Machine-learning estimates, not calculations

| Compound | Space group | Case | Functional | Complex binding energy ((Ti_B–Niᵢ)× from Ti_B× + Niᵢ×, > 0 is attractive) [eV] |
|---|---|---|---|---|
| h-boron nitride | P6₃/mmc | (Niᵢ–Ti_B) defect complex | estimated HSE06 | 1.22 |